Rough figures, taken from calculations and perturbed at random

According to approximate HSE06, Cu in interstitial configuration in the +1 charge state in SiO2 (α-quartz) has a kinetic barrier to long-range diffusion (along [0 0 1]) of 0.22 eV. At the approximate r2SCAN level, Zn(B) diffusing via V(B), q = -4 in BN (zinc-blende) (remark: The guest and the vacancy have formal charges of one sign, so they may repel, and be kept together only by the definition) shows a kinetic barrier to long-range diffusion (in all three dimensions) of 3.97 eV.